ML estimates for materials that may not exist (not calculations):

We ran ML-r²SCAN+rVV10 on F-43m SiGe(110) on I4/mcm CuAl2(101), fit 3 (remark: this method failed a lab check) and found that its work of separation is 2.16 J/m².